Surrogate-model predictions

According to ML-r2SCAN, the +2 state of substitutional Ti on the Si sublattice diffusing with a Si vacancy in SiC [F-43m] (3C) has an activation energy for migration of 6.15 eV.

According to ML-r2SCAN, mobile interstitial Sn with charge +2 in Al2O3 (corundum) has a rate-limiting migration barrier of 2.51 eV.

At the ML-estimated r2SCAN level, the interstitial Se atom [+4] in bixbyite Y2O3 shows a kinetic barrier to long-range diffusion of 2.08 eV.

According to ML-HSE06, the Sn interstitial in the +1 charge state in GaP [F-43m] (zinc-blende) has a migration barrier of 1.02 eV.

According to estimated r2SCAN, H_int(+1) in zinc-blende ZnTe has a migration barrier of 0.46 eV.

At the estimated r2SCAN level, interstitially diffusing Cr [+1] in GeO2 [P3121] (α-quartz) shows a diffusion barrier of 0.37 eV.